Estimated by a model fitted to DFT

With ML-predicted HSE06, we obtain for a complex of Pt at a site normally held by C and As substituting for Si at nearest-neighbour separation in 4H-SiC (remark: shallow levels aren't counted) an energy of the +1/0 transition above the valence band top of 1.69 eV. With surrogate HSE06, we obtain for a complex of O at a Hf site and the O vacancy in monoclinic HfO2 (remark: shallow levels aren't counted) an energy of the +3/+2 transition above the valence band top of 0.9 eV.